{"compound": "orthorhombic Co3ScC4", "space_group": "Cmmm", "system": "(201) slab", "method": "ML-RPBE", "adsorption energy of atomic hydrogen at the GGA-RPBE level [eV]": -0.5}
{"compound": "TiNbCrMn", "space_group": "F-43m", "system": "(110) surface", "method": "ML-BEEF-vdW, on RPBE's structures", "CO adsorption energy (BEEF-vdW) [eV]": -2.4}
{"compound": "HfTi6Nb", "space_group": "Amm2", "system": "(010) surface", "method": "ML-BEEF-vdW, on RPBE's structures", "E_ads(O) from BEEF-vdW [eV]": -3.4}
{"compound": "MnGe6Mo6S2", "space_group": "P-62m", "system": "(11-20) surface", "method": "ML-RPBE", "adsorption energy of atomic hydrogen at the GGA-RPBE level [eV]": -0.4}
{"compound": "tetragonal FeSe", "space_group": "P4_2/mnm", "system": "(210) slab", "method": "ML-r²SCAN", "meta-GGA (r2SCAN) adsorption energy for *F [eV]": -0.1}
{"compound": "Hf3Nb", "space_group": "P-6m2", "system": "(11-20) surface", "method": "ML-RPBE", "adsorption energy of atomic chlorine at the GGA-RPBE level [eV]": -2.5}
{"compound": "monoclinic Pd5Cu11Hf2Ba2", "space_group": "C2/m", "system": "(10-1) slab", "method": "an ML model of the study of adsorption in HSE06 (starting from r2SCAN's structures)", "E_ads(F) from HSE06 [eV]": -2.2}
{"compound": "Ba3Sr2Zn6", "space_group": "P63/mmc", "system": "(10-13) surface", "method": "ML-r²SCAN", "meta-GGA (r2SCAN) adsorption energy for *H [eV]": -0.6}
{"compound": "tetragonal Ni5B2P", "space_group": "I4/mcm", "system": "(001) slab", "method": "ML-r²SCAN", "meta-GGA (r2SCAN) adsorption energy for *N [eV]": -0.2}
{"compound": "PrSbO4", "space_group": "I41/a", "system": "(001) surface", "method": "an ML model of the study of adsorption in HSE06+D4 (starting from r2SCAN's structures)", "hydrogen adsorption energy E_ads at the HSE06-D4 level [eV]": 0.0}
{"compound": "tetragonal ordered ZnTe0.5S0.5", "space_group": "P-4m2", "system": "(111) slab", "method": "ML-r²SCAN", "meta-GGA (r2SCAN) adsorption energy for *S [eV]": 0.5}
{"compound": "monoclinic CrFeSe4", "space_group": "Pm", "system": "(10-1) slab", "method": "ML-RPBE", "ΔE_OH* (RPBE) [eV]": 0.8}
{"compound": "orthorhombic Ga2Sc3NaTe3S5", "space_group": "P2_12_12", "system": "(010) slab", "method": "an ML model of the study of adsorption in HSE06+D4 (starting from r2SCAN+rVV10's structures)", "ΔE_ads(CO) at the HSE06-D4 level [eV]": -0.5}
{"compound": "MnRuSi4", "space_group": "I422", "system": "(110) surface", "method": "ML-RPBE", "adsorption energy of atomic nitrogen at the GGA-RPBE level [eV]": -0.3}
{"compound": "tetragonal CeO2", "space_group": "P4_2/mnm", "system": "(100) slab", "method": "an ML model of the study of adsorption in HSE06+D4 (starting from r2SCAN+rVV10's structures)", "ΔE_ads(CO) at the HSE06-D4 level [eV]": -0.2}
{"compound": "cubic Bi12Ru4Eu", "space_group": "Im-3", "system": "(110) slab", "method": "ML-BEEF-vdW, on RPBE's structures", "E_ads(H) from BEEF-vdW [eV]": -0.2}
{"compound": "orthorhombic Ni6Ge3Sb", "space_group": "Pmc2_1", "system": "(010) slab", "method": "ML-RPBE", "adsorption energy of atomic sulfur at the GGA-RPBE level [eV]": -0.8}
{"compound": "CaAlSi3", "space_group": "Cmmm", "system": "(131) surface", "method": "an ML model of the study of adsorption in HSE06+D4 (starting from r2SCAN's structures)", "hydrogen adsorption energy E_ads at the HSE06-D4 level [eV]": -0.5}
{"compound": "tetragonal Sr8Rh8RuNi7Mg8", "space_group": "I-4m2", "system": "(100) slab", "method": "ML-RPBE", "adsorption energy of atomic oxygen at the GGA-RPBE level [eV]": -1.4}
{"compound": "monoclinic Bi4Te5O", "space_group": "Cm", "system": "(010) slab", "method": "an ML model of the study of adsorption in HSE06+D4 (starting from r2SCAN+rVV10's structures)", "ΔE_ads(CO) at the HSE06-D4 level [eV]": -0.4}
{"compound": "monoclinic Pt4LiO4N2", "space_group": "P2/m", "system": "(100) slab", "method": "ML-RPBE", "adsorption energy of atomic hydrogen at the GGA-RPBE level [eV]": -0.8}
{"compound": "cubic Co9Fe6Ga2Zn3N5", "space_group": "I-43m", "system": "(110) slab", "method": "ML-r²SCAN", "meta-GGA (r2SCAN) adsorption energy for *H [eV]": -0.7}
{"compound": "tetragonal Au7SnMnHf", "space_group": "P4/mmm", "system": "(001) slab", "method": "ML-RPBE", "adsorption energy of atomic oxygen at the GGA-RPBE level [eV]": 1.5}
{"compound": "triclinic Pd2Ba8As", "space_group": "P-1", "system": "(110) slab", "method": "ML-RPBE", "ΔE_CO* (RPBE) [eV]": -0.9}